Approximate values: calculated results with some random noise added.

Approximate HSE06 hybrid DFT binding energy (neutral defects, energy cost of separating the pair) for a H_i-Te_Si pair in elemental silicon: about 2.00 eV.
When Si on Al's site next to a vacancy of Al in alpha-Al2O3 (R-3c) (remark: Si_Al–v_Al can rearrange into a lower defect; v_Al can rearrange into a lower defect) is treated with approximate HSE06 hybrid DFT, the binding energy (neutral defects, energy cost of separating the pair) is 7.20 eV.
The binding energy (neutral defects, energy cost of separating the pair) obtained with approximate HSE06 hybrid DFT for Te on As's site next to interstitial H in zinc-blende GaAs (F-43m) is 1.2 eV.
[approximate HSE06 hybrid DFT] The binding energy (neutral defects, energy cost of separating the pair) for a Si_Al-Ca_La pair in rhombohedral lanthanum aluminum oxide (R-3c) is about 5.05 eV.
This section concerns a V_Mg-Ga_Mg pair in magnesium monoxide, whose binding energy (neutral defects, energy cost of separating the pair) in approximate HSE06 hybrid DFT is 6.11 eV.
The approximate HSE06 hybrid DFT prediction for the binding energy (neutral defects, energy cost of separating the pair) of a N_O-F_O pair in cubic scandium(III) oxide is about 2.67 eV.
If you need the binding energy (neutral defects, energy cost of separating the pair) for a Si_Ge-Si_Ge pair in quartz-type germanium oxide, approximate HSE06 hybrid DFT gives about -0.82 eV.
Approximate HSE06 hybrid DFT predicts the binding energy (neutral defects, energy cost of separating the pair) for a N_O-Al_Sn pair in tetragonal rutile tin(IV) oxide (remark: the host may rearrange around Al_Sn–N_O(0)) to be 0.8 eV.
